Approximate values from a learned model for real and hypothetical materials (not simulated directly).

1. HfCuSnPt$_{7}$W (space group P$\bar{4}$2m, no. 111): ML-r²SCAN current spin polarisation P 9 %
2. intermetallic AgFe$_{14}$Co (space group Cmmm, no. 65): ML-r²SCAN current spin polarisation P 68 %
3. Cr2CoPt5 (space group Pbam): ML-r²SCAN current spin polarisation P 33 %
4. intermetallic Ru$_{7}$Pd (space group P4/mmm, no. 123): ML-r²SCAN current spin polarisation P -4 %